Please note that all values here are machine-learned estimates of the indicated method's results, not actual calculations or measurements. Some random noise has been added.

If ML-r2SCAN is used for NiSi2(110) (fluorite type) covered first with 7.8 atoms of O per square nanometre and then with NiAl(110) (remark: not checked against measurements), the resulting film-substrate work of separation (including relaxation, with the impurity remaining on the surface where it is more stable) is 0.68 J m⁻².
Our ML-r2SCAN estimate of the interfacial work of separation for the interface between Mo(110) and Mo2N(001) (anti-anatase type) containing B at an areal density of 9.2 nm^-2 (remark: not checked against measurements) is 3.8 J m⁻².
For the work of separation after relaxation for CuZn(110) on TaN(001) (rock salt structure) with 3.5 atoms of H per square nanometre where the two meet (remark: this method has passed no lab check, and failed one on pairs that react), the ML-r2SCAN+rVV10 value is 2.0 J m⁻².
Q: What is the ML-r2SCAN work of separation after relaxation for the CoAl(110)/MoB2(10-14) (rhombohedral MoB2 type) boundary decorated with a sheet density of 7.1e14 N atoms per cm² (remark: not checked against measurements)? A: 2.6 J m⁻².
Density functional theory with ML-r2SCAN puts the work of separation after relaxation for the Cu(111)/Li2SiO3(100) (lithium metasilicate type) interface with an amount of B equivalent to 0.38 ML (remark: not checked against measurements) at about 0.9 J m⁻².
In the ML-r2SCAN description of a layer of Ru(0001) on a substrate of O-terminated PdCoO2(0001) (delafossite type) with 6.3e14 S atoms per square centimetre sandwiched between them (remark: not checked against measurements), the film-substrate work of separation (including relaxation, with the impurity remaining on the surface where it is more stable) is 0.2 J m⁻².
The relaxed separation energy per unit area obtained with ML-r2SCAN for MgB-terminated MgB2(10-14) (aluminium diboride type) coated with Bi(0001), with F at 11.7 atoms per nm² at the boundary (remark: not checked against measurements) is about 0.13 J m⁻².
ML-r2SCAN predicts the relaxed work of separation for TiN(001) deposited over C at 1/3 monolayer coverage on Ti-terminated Ti3SiC2(0001) (312 MAX type) (remark: not checked against measurements) to be 1.8 J m⁻².
The predicted impurity-modified work of separation for the Pd(111)/TiN(001) (rock salt type) interface after the addition of 6.7e14 atoms/cm² of N (remark: this method has passed no lab check, and failed one on pairs that react), using ML-r2SCAN+rVV10, is about 2.11 J m⁻².
